Surrogate-model predictions

With ML-predicted hybrid DFT (HSE06), we obtain for Mo on Hf's site next to interstitial K in HfO2 (space group Pca21) (remark: shallow levels aren't counted) an ε(3+/2+) − E_v of 2.61 eV. Calculations on a gold–lithium defect pair (Au_{C}–Li_{i}) in zincblende silicon carbide with surrogate hybrid DFT (HSE06) (remark: shallow levels aren't counted) yield an ε(2+/+) − E_v of 0.34 eV. With estimated hybrid DFT (HSE06), we obtain for a gallium–indium defect pair (Ga_{Al}–In_{Al}) in sapphire (alumina) (remark: shallow levels aren't counted) an ε(+/0) − E_v of 0.25 eV. Calculations on a carbon–phosphorus defect pair (C_{Ca}–P_{Ca}) in CaF2 (calcium fluoride) (space group Fm-3m) with surrogate hybrid DFT (HSE06) (remark: shallow levels aren't counted) yield an ε(−/3−) − E_v of 7 eV. Calculations on a manganese–oxygen defect pair (Mn_{i}–O_{i}) in Si (silicon) with ML-hybrid DFT (HSE06) (remark: shallow levels aren't counted) yield an ε(2+/+) − E_v of 0.2 eV. With surrogate hybrid DFT (HSE06), we obtain for Be on Si's site next to interstitial O in α-quartz SiO2 (space group P3221) (remark: shallow levels aren't counted) an ε(+/0) − E_v of 1.15 eV.